Estimates, from a fitted model

Columns: ML-estimated Debye temperature [K]; ML-estimated bulk modulus [GPa]; ML-estimated volume per atom V₀ [Å^3]
Ba2Dy3Ag4Hg9 is 153 55 24
NaAs is 242 26.3 24
P4Ir2Se is 398 172 16.3
Cd4Pd is 204 67 21
Ba2Sr3Ga9Cu29 is 280 84 15.9
tetragonal La(CdNi)2 (I4/mmm) is 206 75 20
hexagonal Li0.88Nb3O1.83N2.17 (P6_3/mcm) is 457 209 10.8
hexagonal PbSe2P (P-6m2) is 159 33.5 26
Tm4Sb3 is 217 74 27
Ho6PtTe2 is 188 66 27
In0.91Fe0.09Sb is 197 48.2 30
NiPTe3 is 164 31.5 26
V0.2Ru1.8 is 488 299 13.7
La4MgCo0.06Os0.94 is 164 46.8 31
tetragonal KAs2Ru2 (I4/mmm) is 225 43.7 21
Mg(MnIn)6 is 284 72 18.3